Surrogate-model predictions (not first-principles results).

Calculations on interstitial H in Sr4GeN4 in P21/c, no. 14 with an ML model of the study of a defect (r2SCAN, against HSE06's band edges) (remark: further charges may be stable) yield a mid-gap defect formation energy in the most favourable chemical-potential limit of 0.00 eV.
Calculations on Tm on Na's site in Na5Nd4Si4O16F in I-4 (in the growth that favours it most) with ML-r2SCAN with HSE06 band edges (remark: further charges may be stable) yield an E_form (EF at midgap) of -1.02 eV.
Calculations on Cu incorporated on the Ni sublattice in calcium nickel nitride Ca2NiN2 in I4/mmm, no. 139 (under the most favorable growth conditions for the defect) with ML-r2SCAN with HSE06 band edges (remark: further charges may be stable) yield an E_form (EF at midgap) of 1.26 eV.
With an ML model of the study of a defect (r2SCAN+rVV10, against HSE06's band edges), we obtain for interstitial C in ordered Hg0.25Cd0.75S in P-43m, no. 215 (remark: further charges may be stable) a mid-gap defect formation energy in the most favourable chemical-potential limit of 4.13 eV.
With ML-r2SCAN+rVV10 with HSE06 band edges, we obtain for interstitial Sb in In7AlSb8 in F-43m (in the growth that favours it most) (remark: further charges may be stable) an E_form (EF at midgap) of 2.62 eV.
Calculations on a Mg antisite on the Cd site in magnesium cadmium rhodium sulfide MgCd2Rh2S6 in Pmn21, no. 31 (under the most favorable growth conditions for the defect) with ML-r2SCAN+rVV10 with HSE06 band edges (remark: further charges may be stable) yield an E_form (EF at midgap) of 0.05 eV.
Calculations on Ag incorporated on the Cd sublattice in cadmium telluride CdTe in P63mc, no. 186 with an ML model of the study of a defect (r2SCAN+rVV10, against HSE06's band edges) (remark: further charges may be stable) yield a mid-gap defect formation energy in the most favourable chemical-potential limit of 0.27 eV.
Calculations on P on Si's site in BaSi7N10 in Pc (in the growth that favours it most) with ML-r2SCAN with HSE06 band edges (remark: further charges may be stable) yield an E_form (EF at midgap) of 0.54 eV.